Q: What does ML-DFT (r2SCAN) give for Hg4MgGa12 (space group #229)?
A: The reflectance (550 nm) is 84.1 %.

Q: What does ML-r2SCAN and r2SCAN+rVV10 give for ScIn3S6 (space group P21/m)?
A: The electronic polarisability is 37.1 Å³ per formula unit.

Task: estimate the ML-DFT (r2SCAN) result for MgHf(CO3)2 (space group #167).
Answer: Debye temperature 534 K

Q: What does ML-DFT (r2SCAN) give for Al4B6Mo25P5 (space group #12)?
A: The reflectance (dip in reflectance) is 52.8 %.